Surrogate-model predictions for possibly hypothetical materials (not calculations)

We ran ML-r2SCAN and r2SCAN+rVV10 on oxygen [P3₂21] and found that its ε_s is 5.56.